Predictions of a model fitted to DFT for possibly hypothetical materials (not first-principles results)

BaBeCa2 [I4/mmm], (112) slab by ML-PBEsol → work function φ 2.6 eV
Cu4O [C2/m], (010) slab by ML-r²SCAN → work function φ 4.9 eV